Estimates for ideal, clean interfaces

{"compound": "ruthenium aluminide (110)/lanthanum indate (010)", "method": "estimated r²SCAN+rVV10", "remark": "this method failed a lab check: a work of adhesion's change between two substrates", "ideal work of separation (W_sep) [J/m^2]": 2.55}
{"compound": "P-31c Ti6O(0001) on Pm-3m YZn(100)", "method": "estimated r²SCAN+rVV10", "separation work [J/m^2]": 3.37}
{"compound": "PtTe(0001) (R-3m)/CuRhO2(10-14) (R-3m) junction", "method": "estimated r²SCAN+rVV10", "remark": "this method failed a lab check: work of separation", "separation work [J/m^2]": 0.81}
{"compound": "RbLuSe2(10-14) (R-3m)/TlAgTe(101) (Pnma) junction", "method": "estimated r²SCAN+rVV10", "separation work [J/m^2]": 0.47}